Estimates for ideal, clean interfaces

{"compound": "D03 Fe3Si (100)/hexagonal Mg (0001) junction", "method": "ML-estimated r2SCAN+rVV10", "work of separation W_sep [J/m2]": 2.33}